Estimates, from a fitted model

For each compound: ML-estimated Debye temperature [kelvin]; ML-estimated shear modulus [GPa]; ML-estimated formation enthalpy [eV/atom]; ML-estimated atomic volume Ω [Å³]
AlSc2B2 is 706 99 -0.78 13.49
NbRu2Si is 429 127 -0.63 13.93
La2I is 155 18.2 -0.96 34.4
Zr2Ti (space group I4/mmm) is 280 35.0 -0.03 21.5
PdMo is 404 105 -0.07 14.87
Rb0.96Cs0.04 is 54.5 0.77 -0.01 91.3
ScIr3Sn7 is 277 61 -0.49 20.7
NdTe13 is 159 15.6 -0.23 33.5
Ag2GaYTe4 is 171 16.1 -0.66 28.9
FeSm2C4 is 396 62 -0.32 13.70
Na2Yb2Sb2S is 197 21.4 -1.18 26.5
SrS9Rh2 is 297 27.8 -0.69 20.1
Cu2MnSb is 226 28.2 -0.06 15.35
Cr2SmGe2 (space group I4/mmm) is 309 45.7 -0.49 18.05
ZnHf5Sb3 is 267 69 -0.67 20.5
Mo5P1.87B1.13 is 494 131 -0.47 13.07